According to ML-r2SCAN, CaY6Co7C7 (P42/mmc) has a shear modulus G of 62 GPa.

According to ML-r2SCAN+rVV10 with HSE06 band edges, the cubic lanthanum nitride (100)/rhombohedral indium monoselenide (0001) heterointerface has a valence band offset of the film with respect to the substrate of 1.04 eV.

At the ML-r2SCANh level, K2Ca(SeO3)2 (R-3m) shows an electronic contribution to the dielectric constant of 2.70.

According to ML-r2SCAN+rVV10, amorphous Ge31Sb17Se52 (remark: a learned potential made the glass) has a mass per unit volume of 4.92 g/cm3.

At the ML-r2SCAN+rVV10 with HSE06 band edges level, the point defect F_O in Li2KBO3 (Pnma, No. 62) (remark: further charges may be stable) shows an ε(0/1-) − E_v of 4.84 eV.

According to ML-r2SCAN+rVV10, a hexagonal tungsten disulfide (0001)/tetragonal rubidium azide (101) stack (remark: this method failed a lab check) has an interfacial work of separation of 0.24 J/m².

According to ML-r2SCAN, a Co4Fe5La2(010) slab (Fmmm, No. 69) has a surface energy σ of 1.50 J/m².

At the ML-r2SCAN with HSE06's shift level, Ge0.46Se0.34Hf0.2 glass (remark: a learned potential made the glass; this method failed a lab check) shows an estimated optical band gap (Tauc) of 1.23 eV.